Approximate values from a learned model for possibly hypothetical materials (not simulated directly).

formula & space group & system & functional & defect formation energy [eV] \\
\hline
Fe3 Si1 W2 & P63/mmc & neutral vacant iron site, under iron-rich conditions & ML-r²SCAN & 2.20 \\
ordered SrHgSe0.125S1.875 & P1 & neutral vacant sulfur site, under sulfur-rich conditions & ML-r²SCAN & 1.57 \\
Ac3 In1 Te6 & R3m & neutral vacant tellurium site, under tellurium-rich conditions & ML-r2SCAN+rVV10 & 2.03 \\
TiPt3 & Pm-3m & neutral Pt vacancy, Pt-rich & ML-r²SCAN & 1.83 \\
Br3 H2 Hg5 S2 Y1 & P21/c & neutral vacant yttrium site, under yttrium-rich conditions & ML-r2SCAN+rVV10 & 8.42 \\
Ba1 Co1 Ho2 O5 & Immm & neutral vacant oxygen site, under oxygen-rich conditions & ML-r2SCAN+U & 5.64 \\
Li2 O4 Rb2 Si1 & P-1 & neutral vacant oxygen site, under oxygen-rich conditions & ML-r²SCAN & 6.13 \\
Fe8 Sc3 Y1 & R3m & neutral vacant yttrium site, under yttrium-rich conditions & ML-r²SCAN & 3.03 \\
CrN & P-6m2 & neutral Cr vacancy, Cr-rich & ML-r²SCAN & 1.02 \\
Cu2 La2 Se1 & C2/c & neutral vacant copper site, under copper-rich conditions & ML-r²SCAN & 0.36 \\
ordered Mg0.2Zn0.8La2O4 & R3m & neutral vacant oxygen site, under oxygen-rich conditions & ML-r²SCAN & 4.63 \\
TmCrFe6Ge6 & P1 & neutral Ge vacancy, Ge-rich & ML-r²SCAN & 1.13 \\